Estimates from a network trained on simulations for real and hypothetical materials (not calculations):

Crystal; Space group; Method; Formation energy per atom [eV atom⁻¹]
orthorhombic In2TiHfC2; Cmme; ML-r2SCAN; -0.6
monoclinic B2Te3As2SeO16; C2; ML-r2SCAN; -1.4